Machine-learning estimates, not calculations

Y (0001)/ZrSi (210) (FeB structure) / ML-estimated r2SCAN+rVV10 (remark: this method has passed no lab check, and failed one on pairs that react) / interfacial work of separation: 2.5 J/m²
HfRu (111)/ThRh3 (111) / ML-estimated r2SCAN+rVV10 / interfacial work of separation: 3.92 J/m²
ThSe (100)/Th (111) / ML-estimated r2SCAN+rVV10 / interfacial work of separation: 1.68 J/m²
LaSn3 (100)/RbAu (110) / ML-estimated r2SCAN+rVV10 (remark: this method failed a lab check: work of separation) / interfacial work of separation: 0.83 J/m²
LaPb3 (110)/TiS3 (001) / ML-estimated r2SCAN+rVV10 (remark: this method failed a lab check: work of separation) / interfacial work of separation: 1.16 J/m²
Zr (10-10)/RhF3 (01-12) / ML-estimated r2SCAN+rVV10 (remark: this method failed a lab check: work of separation) / interfacial work of separation: 4.72 J/m²
I4/mcm Ta2B(001) on Pm-3m RuAl(110) / ML-estimated r2SCAN+rVV10 / interfacial work of separation: 5.01 J/m²
Ir(111) on Ni2Si(210) (Co2Si structure) / ML-estimated r2SCAN+rVV10 (remark: this method has passed no lab check, and failed one on pairs that react) / interfacial work of separation: 4.37 J/m²
Fd-3m ScNi2(110) on Pm-3m Ca3PN(110) / ML-estimated r2SCAN+rVV10 (remark: this method failed a lab check: work of separation) / interfacial work of separation: 2.36 J/m²
Rh(001) on Ta3N5(110) (pseudobrookite structure) / ML-estimated r2SCAN+rVV10 (remark: this method failed its lab check) / interfacial work of separation: 2.48 J/m²
RuAl (110)/Ni2Si (210) (Co2Si structure) / ML-estimated r2SCAN+rVV10 (remark: this method has passed no lab check, and failed one on pairs that react) / interfacial work of separation: 4.13 J/m²
SnF4 (001)/BaTe3 (001) / ML-estimated r2SCAN+rVV10 / interfacial work of separation: 0.2 J/m²
Al (111)/Pd2B (101) / ML-estimated r2SCAN+rVV10 / interfacial work of separation: 2.76 J/m²
MgPd (110)/Sr2Ta2O7 (010) / ML-estimated r2SCAN+rVV10 (remark: this method failed a lab check: work of separation) / interfacial work of separation: 0.88 J/m²
MoGe2 (101)/HgCdTe2 (100) [zincblende (110)] / ML-estimated r2SCAN+rVV10 (remark: this method failed a lab check: work of separation) / interfacial work of separation: 1.1 J/m²
BaMoO3 (111)/NbSb2 (10-1) / ML-estimated r2SCAN+rVV10 / interfacial work of separation: 2.44 J/m²